Machine-learning estimates, not calculations

Be on W's site next to Se on S's site in 2H-WS2 (P63/mmc) was studied in ML-predicted hybrid DFT (HSE06), where its binding energy of the complex for Be$_{W}^{2-}$ + Se$_{S}^{0}$ -> (Be$_{W}$–Se$_{S}$)$^{2-}$ (isolated defects minus complex) equals 0.07 eV.